Surrogate-model predictions for known or invented materials (not simulated directly)

[ML-DFT-r2SCAN] LuPuCoNiSb2 (P21/m): predicted energy band gap = 0.00 eV
[ML-DFT-r2SCAN] Sc12Zn3Zr (P4/mmm): predicted energy band gap = 0.00 eV
[ML-DFT-r2SCAN] Rb2NaIrO6 (Fm-3m): predicted energy band gap = 0.41 eV
[ML-DFT-r2SCAN] Ca4Mg4TcP2N5 (P-1): predicted energy band gap = 0.65 eV
[ML-DFT-r2SCAN] Zr4Ag3Ga (R-3m): predicted energy band gap = 0.00 eV
[ML-r2SCAN+U] PtZrO4 (Cmmm): predicted energy band gap = 0.55 eV
[ML-DFT-r2SCAN] Ba4Ta16Ti3Mn4V3O46 (P4/nmm): predicted energy band gap = 0.03 eV
[ML-DFT-r2SCAN] SrY5Be4P8ON21 (Cm): predicted energy band gap = 3.31 eV